Estimates from a network trained on simulations for possibly hypothetical materials:

When NaAsSe2 (R-3m) is calculated with ML-r2SCAN, the r2SCAN electronic dielectric constant is 12.0.

When Ag2CdSiSe3S (P-1) is calculated with ML-r2SCAN, the ε_∞ is 6.61.